Estimated by a model fitted to DFT

α-germanium, Li–Zn complex (Li_i–Zn_Ge)
functional: ML-predicted hybrid DFT (HSE06)
binding energy of the complex (Fermi level at the valence band maximum, positive means attraction): 0.71 eV

cubic boron monoarsenide (F-43m, No. 216), Nb–As complex (Nb_B–As_B)
functional: estimated hybrid DFT (HSE06)
binding energy of the complex (As_B^0 + Nb_B^0 ⇌ (As_B–Nb_B)^0, positive means attraction): 0.43 eV

4H-carborundum, H–Sn complex (H_i–Sn_Si)
functional: ML-estimated hybrid DFT (HSE06)
binding energy of the complex (Sn_Si^0 + H_i^+ ⇌ (Sn_Si–H_i)^+, positive means attraction): 0.21 eV

β-trisilicon tetranitride, Si–Ba complex (Si_N–Ba_Si)
functional: surrogate hybrid DFT (HSE06)
binding energy of the complex (Fermi level in the middle of the gap, positive means attraction): 2.65 eV

corundum (aluminum(III) oxide), W–N complex (W_Al–N_O)
functional: ML-hybrid DFT (HSE06)
remark: shallow levels aren't counted
E(0/-) - E_VBM: 6.08 eV

wurtzite gallium mononitride, N–Be complex (N_i–Be_Ga)
functional: ML-hybrid DFT (HSE06)
binding energy of the complex (Be_Ga^0 + N_i^+ ⇌ (Be_Ga–N_i)^+, positive means attraction): 2.21 eV

ordered Hf0.5Zr0.5O2 (Pc, No. 7), vacancy–O complex (V_Zr–O_Zr), modeled as an ordered alloy
functional: ML-predicted hybrid DFT (HSE06)
binding energy of the complex (O_Zr^2- + V_Zr^4- ⇌ (O_Zr–V_Zr)^6-, positive means attraction): -0.17 eV

rutile titanium(IV) oxide, Lu–Al complex (Lu_Ti–Al_Ti)
functional: ML-estimated hybrid DFT (HSE06)
remark: shallow levels aren't counted
E(0/2-) - E_VBM: 0.69 eV

wurtzite zinc monoxide, Ti–C complex (Ti_Zn–C_O)
functional: ML-predicted hybrid DFT (HSE06)
binding energy of the complex (Fermi level at the valence band maximum, positive means attraction): -2.09 eV

monoclinic hafnium(IV) oxide (P2_1/c, No. 14), Fe–Ca complex (Fe_i–Ca_Hf)
functional: ML-predicted hybrid DFT (HSE06)
binding energy of the complex (neutral pair from neutral constituents, positive means attraction): 5.02 eV

InGaZnO4 (P2/m), Cd on In's site next to Li on Zn's site, an ordered alloy
functional: estimated hybrid DFT (HSE06)
binding energy of the complex (Cd_In^- + Li_Zn^- ⇌ (Cd_In–Li_Zn)^2-, positive means attraction): -0.34 eV

2H-MoS2 (P63/mmc), Li on Mo's site next to P on S's site
functional: ML-predicted hybrid DFT (HSE06)
remark: shallow levels aren't counted
E(-/2-) - E_VBM: 0.79 eV

monoclinic ZrO2 (P21/c), Ca on Zr's site next to Si on O's site
functional: ML-estimated hybrid DFT (HSE06)
binding energy of the complex (Ca_Zr^2- + Si_O^2- ⇌ (Ca_Zr–Si_O)^4-, positive means attraction): -0.87 eV

aluminium nitride (AlN) (P6_3mc, No. 186), vacancy-assisted diffusion of substitutional As on N sites, wurtzite, q=+3
functional: surrogate DFT (r2SCAN)
migration barrier: 3.29 eV

scandium sesquioxide (Sc2O3) (Ia-3, No. 206), vacancy-assisted diffusion of substitutional W on Sc sites, bixbyite, q=-2
functional: ML-estimated hybrid DFT (HSE06)
migration barrier: 3.1 eV

diamond cubic elemental silicon, Cu–Au complex (Cu_i–Au_Si)
functional: ML-hybrid DFT (HSE06)
binding energy of the complex (Au_Si^- + Cu_i^0 ⇌ (Au_Si–Cu_i)^-, positive means attraction): 1.16 eV